Predictions of a model fitted to DFT for known or invented materials (not first-principles results):

When AgNi2IrO8 [Cmmm] is calculated with ML-r2SCAN, the Debye temperature is 465 K. When tetragonal Fe2Ir2Sm [I4/mmm, No. 139] is calculated with ML-r2SCAN, the Debye temperature is 250 K. When tetragonal Bi2Mg2Te [I4/mmm, No. 139] is calculated with ML-r2SCAN+rVV10, the Debye temperature is 134 K. We ran ML-r2SCAN on Mn4GaPd3 [Pmmm] and found that its Debye temperature is 340 K. We ran ML-r2SCAN on monoclinic IPr3S8Si2 [C2/c, No. 15] and found that its Debye temperature is 269 K. We ran ML-r2SCAN on Be5In2Sn [I4/mmm] and found that its Debye temperature is 363 K. When La2Zr7In [Im-3] is calculated with ML-r2SCAN, the Debye temperature is 234 K. When orthorhombic InIr2MnN4 [Pmn21, No. 31] is calculated with ML-r2SCAN, the Debye temperature is 366 K. We ran ML-r2SCAN+U on orthorhombic Ba2GaMnO5 [Ima2, No. 46] and found that its Debye temperature is 394 K. We ran ML-r2SCAN on orthorhombic SrY5Zn6 [Immm, No. 71] and found that its Debye temperature is 292 K. We ran ML-r2SCAN on orthorhombic BeCl4Ga [Pna21, No. 33] and found that its Debye temperature is 194 K. When orthorhombic Ir3Mo5 [Immm, No. 71] is calculated with ML-r2SCAN, the Debye temperature is 433 K.